1. C (0001) [P6_3/mmc]/SrCu2O2 (100) [I4_1/amd] contact: ML-r2SCAN+rVV10 with HSE06 band edges (remark: this method failed a lab check) electron barrier 2.31 eV
2. Fd-3m TiW(100) [bcc (100)] on P4bm Ba2TiSi2O8(100): ML-r2SCAN+rVV10 with HSE06 band edges (remark: this method failed a lab check) electron barrier 1.04 eV
3. TbZn (100) [Pm-3m]/Ag3PSe4 (010) [Pmn2_1] contact: ML-r2SCAN+rVV10 with HSE06 band edges (remark: this method failed a lab check; 4f levels left out) electron barrier 0.53 eV
4. YAg (110) [Pm-3m]/La2SiO5 (010) [P2_1/c] contact: ML-r2SCAN+rVV10 with HSE06 band edges (remark: this method failed a lab check) electron barrier 1.44 eV